{"compound": "bismuth triselenide", "space_group": "C2/m", "system": "Ga interstitial defect", "method": "an ML model of the study of a defect (r²SCAN+rVV10, against HSE06's band edges)", "remark": "further charges may be stable", "defect formation energy (DFE) with E_F at the center of the band gap, under defect-favoring growth conditions [eV]": 0.28}
{"compound": "cadmium(II) telluride", "space_group": "P6_3mc", "system": "F-for-Te substitution", "method": "an ML model of the study of a defect (r²SCAN+rVV10, against HSE06's band edges, with one trapped carrier's self-interaction removed)", "remark": "further charges may be stable", "defect formation energy (DFE) with E_F at the center of the band gap, under defect-favoring growth conditions [eV]": 1.36}
{"compound": "Ca2Si", "space_group": "Pnma", "system": "Al on Si's site, in the growth that favours it most", "method": "ML-r²SCAN with HSE06 band edges", "remark": "further charges may be stable", "midgap formation energy [eV]": 0.47}
{"compound": "Cd2ZnTe3", "space_group": "Cc", "system": "Ag-for-Cd substitution", "method": "an ML model of the study of a defect (r²SCAN+rVV10, against HSE06's band edges)", "remark": "further charges may be stable", "defect formation energy (DFE) with E_F at the center of the band gap, under defect-favoring growth conditions [eV]": 0.14}